Values estimated by a neural network for materials that may not exist (not first-principles results).

LaYTeO6 (P2/c)
functional: ML-HSE06 hybrid DFT
estimated band gap: 4.93 eV

BL IrNiTe4
functional: ML-r2SCAN+rVV10
remark: this method failed a lab check
separation work: 0.747 J/m2

Au3Zn in contact with InAs(100)
functional: ML-r2SCAN meta-GGA
interface energy: 0.52 J/m2

CuAu6In (Amm2)
functional: ML-r2SCAN meta-GGA
Drude plasma frequency: 7.46 eV

Hf3Al3Zn2Ge4Ir12 (Cm)
functional: ML-r2SCAN meta-GGA
shear modulus: 95 GPa

alpha-hafnium nitride iodide
functional: ML-r2SCAN and r2SCAN+rVV10
electronic dielectric constant: 5.67

LaNbSe4 (P2_1/c)
functional: ML-r2SCAN+rVV10
compression modulus: 58 GPa

Mg3Sb2(10-11)/SrMg2Bi2(0001)
functional: ML-r2SCAN+rVV10
remark: this method failed a lab check
interface separation energy: 0.88 J/m2

Ce3SiO8 (P3221)
functional: ML-r2SCAN meta-GGA
estimated band gap: 1.85 eV

Ca2NiZn7 (P-4m2)
functional: ML-r2SCAN meta-GGA
Drude plasma frequency: 5.81 eV

Mg3ZnS4 (P3m1), (11-20) slab
functional: ML-r2SCAN+D4
E_vac − E_VBM: 6.47 eV

Mn15GeSi8O32 (P1)
functional: ML-r2SCAN meta-GGA
high-frequency dielectric constant ε∞ (r2SCAN): 3.57

BaTiO3/Ag0.5Na0.5TaO3 heterojunction (substrate: K0.5Ag0.5NbO3(001))
functional: an ML model of a dielectric-dependent hybrid+SOC
remark: this method failed a lab check
valence band offset of BaTiO3 with respect to Na0.5Ag0.5TaO3: -0.07 eV

Ca2GaSbP (P-3m1)
functional: ML-r2SCAN+rVV10
estimated band gap: 0.00 eV

SrTaF7 (P2_1/m), substitutional Ti impurity at the Ta site (Ti_Ta)
functional: ML-DD-RSH-CAM
remark: further charges may be stable
acceptor ionization energy (0/-1): 4.20 eV

yttrium monoselenide (Fm-3m), (100) slab
functional: ML-r2SCAN+rVV10
work function Φ: 2.74 eV

Mg4CdCr (I422)
functional: ML-r2SCAN meta-GGA
heat of formation: 0.07 eV/atom

amorphous 27.7B2O3–54SiO2–18.2Y2O3 (mol%)
functional: ML-r2SCAN with HSE06's shift
remark: a learned potential made the glass; this method failed a lab check
estimated Tauc gap: 6.70 eV

K3Rb3Lu2P4O16 (P2/c), (10-1) slab
functional: ML-GGA-PBEsol
surface energy γ: 0.48 J/m2

Cu2HfTe3 (C2/m), (001) slab
functional: ML-r2SCAN meta-GGA
E_vac − E_VBM: 4.80 eV

Hf3TaNi4C8 (P6_3/mmc)
functional: ML-r2SCAN meta-GGA
compression modulus: 264 GPa

Zn(0001) on ZnF2(110) (rutile structure)
functional: ML-r2SCAN+rVV10
remark: this method failed a lab check
work of interfacial separation per unit area: 0.44 J/m2

Zn3Cr2InN4 (Pm)
functional: ML-r2SCAN meta-GGA
estimated band gap: 0.00 eV

palladium (Fm-3m), dilute Al dopant
functional: ML-r2SCAN meta-GGA
enthalpy of dissolution of the solute from its elemental form: -2.68 eV